# Estimates from a network trained on simulations for materials that may not exist (not simulated directly)

Crystal  Functional  Remark  Mean coordination number ⟨r⟩
Ge13Sb29Te27Se31 glass  ML-r2SCAN+rVV10  a learned potential made the glass  3
amorphous Co59B34Nb4Fe3  ML-DFT-r2SCAN  a learned potential made the glass  12
As84B5H11 glass (3.199 g/cm3)  ML-r2SCAN+rVV10  a learned potential made the glass; the potential biases the coordination  4
Mg4Ge37Te16Se43 glass  ML-r2SCAN+rVV10  a learned potential made the glass  3
Ta12Si32N56 glass (3.020 g/cm3)  ML-r2SCAN+rVV10  a learned potential made the glass; the potential biases the coordination  4
Ge26Sb22Se52 glass  ML-r2SCAN+rVV10  a learned potential made the glass  3
amorphous Co78Si14Nb8  ML-DFT-r2SCAN  a learned potential made the glass  13
non-crystalline Co71Y11Si5B13  ML-DFT-r2SCAN  a learned potential made the glass  12